crystal & method & conduction band discontinuity ΔE$_{c}$ (positive if higher in GeS) [eV] \\
\hline
BaSb$_{2}$O$_{6}$(11-20) (P-31m) covered by GeS(100) (Pnma) & ML-r²SCAN+rVV10 with HSE06 band edges & 0.3 \\